Calculated results with some random noise added

HfO2 (space group Pca21), Al on Hf's site next to Sr on Hf's site
functional: approximate HSE06
remark: the host may rearrange around Al_Hf–Sr_Hf(+3); the host may rearrange around Al_Hf(+1); the host may rearrange around Sr_Hf(+2)
fixed-charge binding energy for Al_Hf(+1) + Sr_Hf(+2) → Al_Hf–Sr_Hf(+3): 0.58 eV

HfZrO4 (space group Pc), Ta on Hf's site next to a vacancy of Zr, an ordered alloy
functional: approximate HSE06
remark: Ta_Hf–v_Zr can rearrange into a lower defect; v_Zr can rearrange into a lower defect
binding energy (positive if they attract) (Fermi level at mid-gap): 1.05 eV

wurtzite AlN, single Hf atom replacing Al as a nearest neighbour of Mg on the Al sublattice
functional: approximate HSE06
binding energy with pair and constituents neutral: 4.94 eV

wurtzite GaN (space group P63mc), C on the Ga site paired with substitutional Mn on the Ga sublattice
functional: approximate HSE06
binding energy for C_Ga(+1) + Mn_Ga(+1) → C_Ga–Mn_Ga(+2): 0 eV